Learned estimates of DFT results for real and hypothetical materials (not first-principles results).

* orthorhombic Zr<sub>4</sub>CAs (space group Pmmn): ML-r²SCAN lowest plasmon frequency 18.2 eV
* La6Sb3As2Te (space group C2/m): ML-r²SCAN+rVV10 lowest plasmon frequency 0.6 eV
* orthorhombic Co<sub>3</sub>SiBi<sub>4</sub>Pd<sub>4</sub> (space group Pmmm): ML-r²SCAN lowest plasmon frequency 15.2 eV
* tetragonal Rh<sub>2</sub>Ni<sub>4</sub>Y (space group P4<sub>2</sub>/mnm): ML-r²SCAN lowest plasmon frequency 9.7 eV
* BaNiAuSn (space group R3m): ML-r²SCAN lowest plasmon frequency 10.0 eV
* tetragonal AlAuIn<sub>2</sub> (space group P4/mmm): ML-r²SCAN lowest plasmon frequency 11.9 eV
* orthorhombic CuRhCa<sub>2</sub> (space group Pca2<sub>1</sub>): ML-r²SCAN lowest plasmon frequency 8.1 eV
* monoclinic SnV<sub>6</sub>Sb<sub>5</sub> (space group C2/m): ML-r²SCAN+rVV10 lowest plasmon frequency 17.7 eV
* monoclinic IrGa<sub>5</sub> (space group C2/m): ML-r²SCAN lowest plasmon frequency 15.3 eV
* Ti2NbRh (space group P4/mmm): ML-r²SCAN lowest plasmon frequency 10.6 eV
* cubic ZnPtPdSc (space group F-43m): ML-r²SCAN lowest plasmon frequency 12.7 eV
* orthorhombic Pt<sub>6</sub>RuTi<sub>2</sub>Sc<sub>2</sub>Zr<sub>5</sub> (space group Imm2): ML-r²SCAN lowest plasmon frequency 13.0 eV
* La8Rh5 (space group Pm-3m): ML-r²SCAN lowest plasmon frequency 10.3 eV
* AsTe5 (space group P-3m1): ML-r²SCAN+rVV10 lowest plasmon frequency 7.3 eV
* hexagonal Re<sub>4</sub>Zr<sub>9</sub>P (space group P6<sub>3</sub>/mmc): ML-r²SCAN lowest plasmon frequency 18.5 eV
* tetragonal CuIn<sub>3</sub>Pt<sub>12</sub> (space group P4/mmm): ML-r²SCAN lowest plasmon frequency 23.2 eV